Estimates, from a fitted model

Columns: ML-estimated band gap [eV]; ML-estimated coefficient of thermal conductivity [W m⁻¹ K⁻¹]
C0.0544Gd0.0136Ge0.916Sn0.016, 0.54 5.4
NaLi3S0.03Se1.97O6, 5.16 1.40
Co3AsBO7, 3.25 2.70
Rb2MgGe3Se8 (P212121), 2.15 0.67
Rb2VCu0.5Ag0.5S4, 1.79 0.88
Y2ZnS4, 2.78 3.11
Li4PbBr6, 3.86 0.431
Ag1.75InSb5.635Ge0.115Se11, 0.98 0.55